These calculated values have been blurred a little, so none is exact

monoclinic HfO2 (P21/c), complex of tungsten replacing a hafnium atom and a zirconium atom occupying a hafnium site | approximate HSE06 | binding energy (positive if they attract) (between neutral defects): -0.17 eV
zinc-blende SiC, N occupying one C site next to an extra H atom between lattice sites | approximate HSE06 | energy lowering upon pairing, N_C(+1) + H_i(+1) → N_C–H_i(+2): -0.44 eV